Estimated by a model fitted to DFT

Compound, Method, Remark, Work of separation [J/m²]
Ce(001) on Al-ended Ti2AlC(0001) (211 MAX structure), ML-estimated r2SCAN+rVV10, "this method has passed no lab check, and failed one on pairs that react", 2.43
Cmcm TaB(010)/Pnnm OsSb2(101) interface, ML-estimated r2SCAN+rVV10, this method failed a lab check: work of separation, 3.79
P2_13 RhSi(100)/Fm-3m Ir(111) interface, ML-estimated r2SCAN+rVV10, -, 4.02
Fd-3m LaRh2(111)/R-3m Ti8C5(0001) interface, ML-estimated r2SCAN+rVV10, -, 3.22